Estimates from a network trained on simulations for possibly hypothetical materials (not calculations).

Crystal, Space group, Theory, Remark, Result
Ag32Ge7Se48S13 glass, -, ML-r2SCAN+rVV10, a learned potential made the glass, formation energy -0.05 eV/atom
Co2La4Pd3Zn7, "Fmm2, No. 42", ML-DFT-r2SCAN, -, plasma frequency 2.36 eV
ZrNi on 6H-SiC(000-1), -, ML-r2SCAN with HSE06 band edges, this method failed a lab check, electron barrier 1.44 eV
Co2Se3, "R-3c, No. 167", ML-DFT-r2SCAN, -, bulk modulus 112 GPa
Si0.79Ba0.16Al0.05O0.691N0.749 glass, -, ML-r2SCAN+rVV10, a learned potential made the glass, formation energy -2.02 eV/atom
interface between AuIn2 and AlN(10-10), -, ML-DFT-r2SCAN, -, interface energy 2.10 J/m²
CuZrO3, P21/c, ML-DFT-r2SCAN, -, predicted band gap 1.06 eV
AlAs0.6875P0.3125/In0.125Al0.625Ga0.25As0.1875Sb0.8125 on AlSb(001), -, ML-HSE06 with spin–orbit coupling, this method failed a lab check, hole barrier from the first layer into the second -0.46 eV
Ti(0001)/1L SnS2 contact, -, ML-r2SCAN+rVV10 with HSE06 band edges, this method failed a lab check, electron barrier 1.11 eV
Au4CuLi3S8, "P2_1, No. 4", ML-DFT-r2SCAN, -, hole mass 1.96 m_e
CaCoN(2 1 0), "P4_2/mmc, No. 131", ML-RPBE, -, adsorption energy of H by RPBE -0.55 eV
a-SiO2/a-HfO2 interface with Nb–Tc oxide interlayer (cation ratio 75:25), -, ML-DFT-r2SCAN, a learned potential made the glass; this method failed a lab check; the HfO2 is largely crystalline, threshold shift -0.294 V